Learned estimates of DFT results for known or invented materials (not first-principles results).

When the (0001) face of hexagonal AgAuO4Y2 [P-6m2] (from the bulk band edges) is calculated with ML-DFT-HSE06, the ionization energy is 4.58 eV.